Properties predicted by machine learning for known or invented materials (not first-principles results)

Task: estimate the ML-HSE06 result for ZrTiMoO₇ (P2₁/c).
Answer: predicted band gap 3.87 eV